Predictions of a model fitted to DFT for known or invented materials (not simulated directly):

ML-r2SCAN+U run on AlVO(BO3) (Pnma), neutral missing O atom (Va_O), O-rich limit finished: ΔEf = 6.58 eV
ML-r2SCAN run on Sr2PdH4 (Pnma), neutral H vacancy, H-rich finished: ΔEf = 1.17 eV
ML-r2SCAN run on Zr31MoN32 (Pm-3m), neutral missing N atom (v_N), N-rich limit finished: ΔEf = 0.90 eV
ML-r2SCAN+rVV10 run on Mo3WAu4Se12 (P2/m), neutral Au vacancy, Au-rich finished: ΔEf = 0.76 eV
ML-r2SCAN run on Zr5Ga2Al (I4/mcm), neutral missing Ga atom (v_Ga), Ga-rich limit finished: ΔEf = 3.10 eV
ML-r2SCAN run on Dy4ZnS2 (Cmcm), neutral S vacancy, S-rich finished: ΔEf = 5.06 eV
ML-r2SCAN+rVV10 run on SiS2 (I213), neutral S vacancy, S-rich finished: ΔEf = 2.28 eV
ML-r2SCAN run on PdSe (P42/m), neutral Se vacancy, Se-rich finished: ΔEf = 2.89 eV